Machine-learning estimates.

ML-r2SCAN+rVV10 run on Nb6TeSeI6Cl8 (P1) finished: shear modulus G = 14.8 GPa
ML-DFT (r2SCAN) run on Pt5Zn (R-3c) finished: shear modulus G = 67 GPa